According to an ML model of the study of a defect (r²SCAN+rVV10, against HSE06's band edges, with one trapped carrier's self-interaction removed), the point defect Zr_In in InTeI (P2₁/c) (remark: further charges may be stable) has a defect's formation energy in mid-gap, under the growth that favours it of 1.38 eV.
At the ML-r²SCAN with HSE06 band edges level, the point defect V_Ag in In₂CuAgS₄ (R3m) (in the growth that favours it most) (remark: further charges may be stable) shows a formation energy with Fermi level in mid gap of 0.27 eV.
According to ML-r²SCAN with HSE06 band edges, Li on Sr's site in SrSeO3 (P21/m) (in the growth that favours it most) (remark: further charges may be stable) has a formation energy with Fermi level in mid gap of 0.43 eV.
According to ML-r²SCAN+rVV10 with HSE06 band edges, the point defect Hᵢ in RbBSe₃ (P2₁/c) (in the growth that favours it most) (remark: further charges may be stable) has a formation energy with Fermi level in mid gap of 1.11 eV.
According to an ML model of the study of a defect (r²SCAN+rVV10, against HSE06's band edges), the point defect Hᵢ in P₈S₉ (P2/c) (remark: further charges may be stable) has a defect's formation energy in mid-gap, under the growth that favours it of 1.43 eV.
At the ML-r²SCAN with HSE06 band edges level, the point defect Oᵢ in GaCuOS (P2₁/c) (in the growth that favours it most) (remark: further charges may be stable) shows a formation energy with Fermi level in mid gap of 1.23 eV.
At the ML-r²SCAN with HSE06 band edges level, Si on Cu's site in Cu2MgSiO4 (Pmn21) (in the growth that favours it most) (remark: further charges may be stable) shows a formation energy with Fermi level in mid gap of 5.43 eV.
At the ML-r²SCAN+rVV10 with HSE06 band edges level, the point defect Ga_Cd in ZnCdTe₂ (P3m1) (in the growth that favours it most) (remark: further charges may be stable) shows a formation energy with Fermi level in mid gap of 0.25 eV.